# Learned estimates of DFT results for real and hypothetical materials

crystal  symmetry  method  compression modulus [GPa]
Au9Ag6Al5YBa8  P6/mmm, #191  ML-r2SCAN  47.9
CrMnTiO4  Imma, #74  ML-r2SCAN+rVV10  182